Surrogate-model predictions

formula; functional; remark; work of separation [J/m²]
fcc actinium(111)/cubic SrTl(110); ML-predicted r²SCAN+rVV10; -; 1.28
antimony(0001) on top of Mo-ended molybdenum diboride (0001); ML-predicted r²SCAN+rVV10; this method has passed no lab check, and failed one on pairs that react; 2.03
hexagonal hafnium(0001)/tetragonal thorium oxysulfide (001); ML-predicted r²SCAN+rVV10; this method failed a lab check: work of separation; 2.28
B20 PdGa(100)/tetragonal pentavanadium trisilicide (100); ML-predicted r²SCAN+rVV10; -; 3.77
Td-WTe2(001)/monoclinic Co2Al9(101); ML-predicted r²SCAN+rVV10; -; 1.15
cation-ordered rock-salt lithium orthoniobate (100)/orthorhombic Sr2In2O5(100); ML-predicted r²SCAN+rVV10; -; 1.1
monoclinic Ni3Sn4(20-1)/hexagonal titanium diboride (10-11); ML-predicted r²SCAN+rVV10; -; 2.68
CsCl-type NdHg(100)/perovskite potassium magnesium hydride (110); ML-predicted r²SCAN+rVV10; this method failed a lab check: work of separation; 1.21
Pm-3n V3Sn(100) on P63/mmc AuSn(10-11); ML-predicted r²SCAN+rVV10; -; 2.64
Pm-3m YZn(111) on Fmmm Rb2P3(001); ML-predicted r²SCAN+rVV10; this method failed a lab check: work of separation; 0.8
Pu2C3-type yttrium sesquicarbide (100)/orthorhombic V3B4(001); ML-predicted r²SCAN+rVV10; -; 2.9
fcc palladium(111)/rhombohedral Bi2GeTe4(0001); ML-predicted r²SCAN+rVV10; this method failed a lab check: work of separation; 1.63
hexagonal titanium monoselenide (10-10)/L12 trinickel silicide (110); ML-predicted r²SCAN+rVV10; -; 2.9
beryllium(0001) on top of zinc blende-structured silicon carbide (110); ML-predicted r²SCAN+rVV10; this method failed its lab check; 2.7
Pm-3m NdB6(111) on R-3 CaPdF6(11-20); ML-predicted r²SCAN+rVV10; this method failed a lab check: work of separation; 2.69
trigonal Li2CeP2(0001)/orthorhombic BaCu2Se2(101); ML-predicted r²SCAN+rVV10; -; 0.64